Estimated by a model fitted to DFT

ML-r²SCAN gives cobalt hopping between interstitial positions in ordered crystalline ZnGaInO4 [No. 10] (charge state +3) a migration barrier of 1.44 eV.

ML-predicted r²SCAN gives migration of the In_C–Va_C pair in 3C-SiC [No. 216] (charge state +1) a migration barrier of 7.11 eV.